Estimated by a model fitted to DFT

monoclinic ZrO2 (P21/c), Ca on Zr's site next to interstitial Cl; ML-HSE06; binding energy (positive if they attract) (between neutral defects) 2.06 eV